# A fitted model's guesses for possibly hypothetical materials (not calculations)

crystal & symmetry & theory & static index of refraction (electronic only) \\
\hline
La5Si2AlO13 & C2 & ML-r²SCAN shifted to the HSE06 gap & 1.87 \\